molybdenum containing dissolved thallium at 700 kelvin | ML-r²SCAN | free energy of segregation to grain boundaries: -1.3 eV
CoSi₂(111) contact to ZrNCl monolayer | ML-r2SCAN+rVV10 with HSE06 band edges (remark: this method failed a lab check) | electron barrier: 0.4 eV